These calculated values have been blurred a little, so none is exact.

For nitrogen occupying the phosphorus site at the boundary between the In$_{0.5}$Al$_{0.5}$P layer and the underlying In$_{0.5}$Ga$_{0.5}$P(001) (1.55×10¹⁴ per cm²), the change in the band discontinuities ΔE$_{v}$ and ΔE$_{c}$ (In$_{0.5}$Al$_{0.5}$P minus In$_{0.5}$Ga$_{0.5}$P) at the approximate HSE06 level of theory is 0.0 eV.
Approximate r2SCAN puts the change in the band discontinuities ΔE$_{v}$ and ΔE$_{c}$ (Al$_{0.25}$Ga$_{0.75}$N minus GaN) for arsenic occupying the nitrogen site at the boundary between the Al$_{0.25}$Ga$_{0.75}$N layer and the underlying GaN(0001) (2.85×10¹⁴ per cm²) at -0.21 eV.
The predicted ΔΦ$_{Bn}$ for P for Si in plane 1 (site 1, with 3 Ge and 1 Si as neighbours) at a contact of amorphous Ti0.50(Si,Ge)0.50 on Si0.5Ge0.5, sample 15, using approximate r2SCAN (Ansatz, unrelaxed), is -0.6 eV.
Note that the approximate r2SCAN energy of segregation per defect for the ruthenium (10$\bar{1}$4) grain boundary co-doped with oxygen (interstitial site 1), carbon (loose substitutional site) and sulfur (tight substitutional site) is -1.64 eV.
Question: For Fm-3m CaO(100) on Pm-3m TlCl(100), what is the work of separation W$_{sep}$ in approximate r2SCAN+rVV10? Answer: about 0.23 J/m².
This section concerns F on O's site next to N on O's site in monoclinic HfO2 (P21/c), whose (0/3+) charge transition level above the VBM in approximate PBE0 is about 1.58 eV.
The conduction band offset (barrier for electrons) that approximate r2SCAN with hybrid band edges assigns to a film of amorphous Ta$_{0.8}$Zr$_{0.2}$O$_{2.4}$ on 4H-SiC (remark: a learned potential made the glass; this method failed a lab check: barrier for electrons) is 0.22 eV.
Density functional theory with approximate r2SCAN (Ansatz, on VASP's structure, k points: 4) puts the segregation energy with respect to a bulk site for S in a void of the film (site 1, with 1 Ti, 3 Ge and 2 Si as neighbours) at a contact of amorphous Ti0.50(Si,Ge)0.50 on Si0.5Ge0.5, sample 3 at about -2.14 eV.
Based on approximate r2SCAN, the energy of segregation per defect for a (10-14) grain boundary in Ru, second form, with O in hole 2 and C in hole 3 and C for its tight atom is estimated at -1.43 eV.
Turning to AlP$_{0.5}$As$_{0.5}$/Ga$_{0.6875}$In$_{0.3125}$P, pseudomorphic on AlAs$_{0.5}$P$_{0.5}$(110), the approximate HSE06 + SOC valence band offset ΔE$_{v}$ (positive if lower in In$_{0.3125}$Ga$_{0.6875}$P) amounts to about -0.34 eV.
